Estimates from a network trained on simulations for possibly hypothetical materials.

crystal; space group; system; functional; result
Al₄FeZn; Pmma; -; ML-DFT (r2SCAN); cohesive energy 3.52 eV per atom
La₂Pd₅Pt; I4mm; -; ML-DFT (r2SCAN); reflectance at a wavelength of 450 nm 47.2 %
CaMg₂S₃; P-3m1; -; ML-r2SCAN+rVV10 and r2SCAN; electron-polaron binding energy Eb 78 meV
AgCaS₃Tl; Cm; -; ML-r2SCAN+rVV10 shifted to the HSE06 gap; photon energy at which the direct absorption coefficient reaches 1 μm⁻¹ 1.23 eV
Cu₂LaMg₂Sn₂; R-3m; -; ML-DFT (r2SCAN); highest plasma frequency ωp in any direction 4.17 eV
dicobalt boride; P6₃/mmc; -; ML-DFT (r2SCAN); predicted band gap with SOC 0.00 eV
Se2Ni5Rh; I4/mmm; -; ML-DFT (r2SCAN); DOS spin polarization at EF -19 %
As₅CuNi₄Ti₂; P-62m; -; ML-r2SCAN+rVV10; min. plasma freq. 2.32 eV
PdCoBr4; P2/m; -; ML-DFT (r2SCAN); energy of the lowest non-ferromagnetic order relative to the ferromagnetic state -8 meV per magnetic atom
Ba₂PaRb₃S₆; C2/m; -; ML-DFT (r2SCAN); predicted minimum direct band gap with spin-orbit coupling 2.26 eV
GaMnSi; Fdd2; at 300 K; ML-DFT (r2SCAN); median group velocity of heat-carrying phonons 3.26 km/s
CoMgRe; F-43m; -; ML-DFT (r2SCAN); wavelength at the reflectance minimum 478 nm